Surrogate-model predictions

ML-estimated r2SCAN+rVV10 run on YAg(100) on a SrMg(100) substrate finished: work of separation W_sep = 1.93 J m-2
ML-estimated r2SCAN+rVV10 run on cubic ZnS(100) on a Cu3VSe4(100) substrate finished: work of separation W_sep = 1 J m-2
ML-estimated r2SCAN+rVV10 run on ZnF2(101) on a Co3O4(111) substrate finished: work of separation W_sep = 1.12 J m-2
ML-estimated r2SCAN+rVV10 run on Cu2O(110) on a Gd3NbO7(100) substrate finished: work of separation W_sep = 2.15 J m-2
ML-estimated r2SCAN+rVV10 run on Cr2AlC(10-10) on a ZnSnP2(101) substrate (remark: this method failed a lab check: work of separation) finished: work of separation W_sep = 1.58 J m-2
ML-estimated r2SCAN+rVV10 run on R-3m SrSn2As2(0001) on P42/mnm MoO2(101) finished: work of separation W_sep = 0.86 J m-2
ML-estimated r2SCAN+rVV10 run on YIr2(111) on a ZrS2(0001) substrate (remark: this method failed a lab check: work of separation) finished: work of separation W_sep = 2.03 J m-2
ML-estimated r2SCAN+rVV10 run on Li(111) on a Pd5B2(201) substrate finished: work of separation W_sep = 2.82 J m-2